Estimated by a model fitted to DFT

estimated r²SCAN+rVV10 gives the CaF2-type NiSi<sub>2</sub>(110)/orthorhombic Sr<sub>2</sub>SnS<sub>4</sub>(100) interface (remark: this method failed a lab check: work of separation) an interfacial work of separation of 0.53 J m-2.
estimated r²SCAN+rVV10 gives Tl(0001) on HfSi2(111) (C49 structure) (remark: this method has passed no lab check, and failed one on pairs that react) an interfacial work of separation of 1.24 J m-2.
estimated r²SCAN+rVV10 predicts that the orthorhombic ScGe(111)/rhombohedral CuInO<sub>2</sub>(01-12) interface (remark: this method failed a lab check: work of separation) has an interfacial work of separation of 1.27 J m-2.
estimated r²SCAN+rVV10 gives Fm-3m Ag(110) on Fm-3m Au(110) an interfacial work of separation of 2.9 J m-2.
estimated r²SCAN+rVV10 predicts that the wolframite-structured ZnWO<sub>4</sub>(010)/CuPd(110) interface (remark: this method failed a lab check: a work of adhesion's change between two substrates) has an interfacial work of separation of 0.92 J m-2.
estimated r²SCAN+rVV10 gives the α-Ti<sub>2</sub>Se(100)/half-Heusler LiAlGe(110) interface (remark: this method failed a lab check: work of separation) an interfacial work of separation of 1.83 J m-2.
estimated r²SCAN+rVV10 gives the bixbyite-structured Y<sub>2</sub>O<sub>3</sub>(110)/Rh(111) interface (remark: this method failed a lab check: a work of adhesion's change between two substrates) an interfacial work of separation of 2.03 J m-2.
estimated r²SCAN+rVV10 predicts that the tetragonal LaCuOSe(101)/orthorhombic BaBr<sub>2</sub>(001) interface has an interfacial work of separation of 0.57 J m-2.
estimated r²SCAN+rVV10 predicts that the Ti-terminated aluminium diboride-structured TiB<sub>2</sub>(0001)/Pt<sub>3</sub>Sn(111) interface (remark: this method has passed no lab check, and failed one on pairs that react) has an interfacial work of separation of 5.18 J m-2.
estimated r²SCAN+rVV10 gives the inverse perovskite Ti<sub>3</sub>AlN(100)/cubic Ti<sub>2</sub>C(110) interface an interfacial work of separation of 3.59 J m-2.
estimated r²SCAN+rVV10 gives the tetragonal CuAu(001)/L12 TmIn<sub>3</sub>(100) interface an interfacial work of separation of 2.85 J m-2.
estimated r²SCAN+rVV10 gives R-3m Sb(01-15) on Fm-3m PbSe(110) (remark: this method failed a lab check: work of separation) an interfacial work of separation of 0.39 J m-2.
estimated r²SCAN+rVV10 predicts that the tetragonal Nb<sub>3</sub>B<sub>2</sub>(100)/cubic Ar(110) interface (remark: this method failed a lab check: work of separation) has an interfacial work of separation of 0.17 J m-2.
estimated r²SCAN+rVV10 gives the cubic CdTe(100)/tetragonal SnF<sub>4</sub>(001) interface an interfacial work of separation of 0.18 J m-2.
estimated r²SCAN+rVV10 predicts that the hexagonal WN(10-10)/rhombohedral RbHoSe<sub>2</sub>(10-14) interface (remark: this method failed a lab check: work of separation) has an interfacial work of separation of 0.52 J m-2.
estimated r²SCAN+rVV10 predicts that the orthorhombic Mo<sub>2</sub>C(010)/rhombohedral Ga<sub>7</sub>Te<sub>10</sub>(01-12) interface (remark: this method failed a lab check: work of separation) has an interfacial work of separation of 2.17 J m-2.
estimated r²SCAN+rVV10 gives the trigonal Tm<sub>2</sub>O<sub>2</sub>S(0001)/orthorhombic LaOS(111) interface an interfacial work of separation of 0.73 J m-2.
estimated r²SCAN+rVV10 predicts that P4/mmm TiAl(110) on P63mc ZnS(10-10) (remark: this method failed a lab check: work of separation) has an interfacial work of separation of 1.41 J m-2.
estimated r²SCAN+rVV10 predicts that the tetragonal NbP(103)/L12 ScRh<sub>3</sub>(110) interface has an interfacial work of separation of 4.09 J m-2.
estimated r²SCAN+rVV10 gives the MAX-phase V<sub>2</sub>GaC(0001)/hexagonal Na<sub>3</sub>P(10-10) interface (remark: this method failed a lab check: work of separation) an interfacial work of separation of 0.9 J m-2.
estimated r²SCAN+rVV10 predicts that the orthorhombic CoB(110)/orthorhombic CuSbS<sub>2</sub>(001) interface (remark: this method failed a lab check: work of separation) has an interfacial work of separation of 2.19 J m-2.
estimated r²SCAN+rVV10 predicts that the orthorhombic AlTaO<sub>4</sub>(010)/zinc-blende AgI(100) interface has an interfacial work of separation of 0.45 J m-2.
estimated r²SCAN+rVV10 predicts that the TiO<sub>2</sub>(001) (anatase type)/Cu<sub>3</sub>Au(111) interface (remark: this method failed a lab check: a work of adhesion's change between two substrates) has an interfacial work of separation of 1.01 J m-2.
estimated r²SCAN+rVV10 gives the orthorhombic PtGe(101)/hexagonal Sr(0001) interface an interfacial work of separation of 2.29 J m-2.
estimated r²SCAN+rVV10 gives the trigonal Sc<sub>2</sub>C(0001)/orthorhombic SrZnO<sub>2</sub>(100) interface (remark: this method failed a lab check: work of separation) an interfacial work of separation of 2.35 J m-2.
estimated r²SCAN+rVV10 gives the tetragonal InGaSb<sub>2</sub>(001) [zincblende (100)]/tetragonal Sr<sub>3</sub>Ti<sub>2</sub>O<sub>7</sub>(001) interface an interfacial work of separation of 0.77 J m-2.
estimated r²SCAN+rVV10 predicts that Pm-3m FeNi3(111) on Fm-3m Rh2P(111) has an interfacial work of separation of 3.02 J m-2.
estimated r²SCAN+rVV10 predicts that the cubic FeSi(110)/cubic PbS(110) interface has an interfacial work of separation of 1.57 J m-2.
estimated r²SCAN+rVV10 gives the B2 PrCd(100)/cubic Ge(100) interface (remark: this method failed a lab check: work of separation) an interfacial work of separation of 2.92 J m-2.
estimated r²SCAN+rVV10 predicts that the cubic CoAl(110)/cubic InP(111)B interface (remark: this method failed a lab check: work of separation) has an interfacial work of separation of 2.31 J m-2.
estimated r²SCAN+rVV10 gives the orthorhombic PdSi(011)/hexagonal Ru(10-10) interface an interfacial work of separation of 3.86 J m-2.
estimated r²SCAN+rVV10 gives the cubic ZrB<sub>12</sub>(110)/rhombohedral LaAlO<sub>3</sub>(10-14) interface (remark: this method failed a lab check: work of separation) an interfacial work of separation of 2.38 J m-2.